Machine-learning estimates, not calculations

## gallium nitride (GaN), Cu_i-Ga_i
ML-HSE06 results
remark: shallow levels aren't counted
transition level below conduction band (+4/+2): 2.01 eV

## germanium (Ge), Sb_Ge-Mn_i
surrogate HSE06 results
remark: shallow levels aren't counted
transition level below conduction band (+2/+1): 0.39 eV